crystal & theory & remark & result \\
\hline
cubic TaC(100)/rhombohedral B$_6$P(0001) contact & ML-r²SCAN+rVV10 with HSE06 band edges & this method failed a lab check & electron barrier height 1.37 eV \\
monoclinic Nb$_2$O$_5$(001)/orthorhombic AlGaN$_2$(010) [wurtzite (10-10)] junction, fit 2 & ML-r²SCAN+rVV10 & this method failed a lab check & ideal work of separation (W$_{sep}$) 1.23 J/m2 \\